Approximate values: calculated results with some random noise added.

Approximate PBE0 predicts the transition level above valence band (0/-2) for the Sn_{Hf}–Ca_{Hf} pair in monoclinic HfO₂ (remark: the host may rearrange around Ca_Hf–Sn_Hf(0)) to be about 1.63 eV.
The approximate r2SCAN energy relative to the main interface site (in place of Ge, in the second atomic layer of Ge) for substitutional Al on Ge or Si sites at the Ge/Si₀.₂₅Ge₀.₇₅(001) interface (1.59 x 10^14 cm^-2) (remark: the alloy is an ordered stand-in) is about 0.03 eV.
Applied to the 2D heterostructure MoSTe/Mo₀.₇₅W₀.₂₅S₂ (remark: this method failed a lab check: barrier for holes), approximate r2SCAN+rVV10 with HSE06 band edges gives the hole barrier from the lower sheet into the upper as about -1.59 eV.
Method: approximate r2SCAN+rVV10 with HSE06 band edges; property: conduction offset (film less substrate); structure: a film of zinc-blende ZnTe (110) on hexagonal Al₅C₃N (0001); value: -0.86 eV.
As for the In_{Cd}–Ga_{Cd} pair in zinc-blende CdTe, the binding energy (positive if they attract) (Ga_Cd(+1) + In_Cd(+1) + 2 e⁻ → Ga_Cd–In_Cd(0)) with approximate HSE06 comes out at -0.04 eV.
Applied to the Y_{Hf}–In_{Hf} pair in m-HfO₂ (remark: the host may rearrange around In_Hf–Y_Hf(0)), approximate HSE06 gives the transition level above valence band (0/-2) as about 1.06 eV.
We consider Ru migration by the vacancy mechanism in CoSi2 (Fm-3m, fluorite-type, on Co's site, paired with a vacancy of Co), for which the approximate r2SCAN top of the highest hop in which the guest moves is 1.92 eV.
The short answer is that the approximate HSE06 binding energy (positive if they attract) (Fermi level at mid-gap) for substitutional vanadium on the Si site neighboring substitutional P on the Si site in 4H-SiC (P6₃mc, No. 186) is -0.04 eV.
According to approximate r2SCAN+rVV10 with HSE06 band edges, the hole barrier from the lower sheet into the upper for the 2D heterostructure HfNBr/MoSi₂N₄ (remark: this method failed a lab check: barrier for holes) equals 0.7 eV.
The predicted segregation energy (from the interior of Al0.5Ga0.5As) for Sn_Al or Sn_Ga at the Al₀.₅Ga₀.₅As/GaAs(001) interface (0.78 x 10^14 cm^-2), using approximate r2SCAN, is 0.0 eV.
Going by approximate PBE0, the binding energy (positive if they attract) (Al_Si(-1) + C_N(-1) → Al_Si–C_N(-2)) for Al on Si's site next to C on N's site in Si2N2O (Cmc21) should be -1.8 eV.
Next is Si hopping between interstitial positions in BN (F4̄3m, No. 216, zinc-blende, 2+ charge state), where approximate r2SCAN puts the migration barrier (in all three dimensions) at about 4.6 eV.
In the case of In₀.₂₅Ga₀.₇₅N on (0001) GaN with P substitution for N at the interface (2.85 x 10^14 cm^-2), the segregation energy (from the interior of In0.25Ga0.75N) from approximate HSE06 is -0.13 eV.
The approximate r2SCAN prediction for the segregation energy (from the interior of In0.5Al0.5P) of In₀.₅Al₀.₅P on (001) In₀.₅Ga₀.₅P with Sb substitution for P at the interface (0.78 x 10^14 cm^-2) is about -0.16 eV.
Evaluating the solute-vacancy binding energy (positive if they attract) for diffusion of W-site Zr via W vacancies in W (Im3̄m, No. 229, bcc) with approximate r2SCAN gives 0.2 eV.
